Estimated by a model fitted to DFT

{"compound": "cubic Sc3InN(100)/orthorhombic K2PtS2(001) interface", "method": "ML-r2SCAN+rVV10", "remark": "this method failed a lab check: work of separation", "work of separation W_sep [J m-2]": 0.34}